Estimates, from a fitted model

Each compound, then its ML-estimated band gap energy [eV]
OsSi4: 0.58
As4Sn3S9: 1.73
tetragonal RbGaSe2 (No. 140): 2.72
rhombohedral Ge2Er2Te2Se3 (No. 166): 0.80
GeAu0.1Se0.9: 1.10
AsO3: 4.04
ZnCd3(OCl2)2: 3.62
SnSe0.95S0.05: 0.87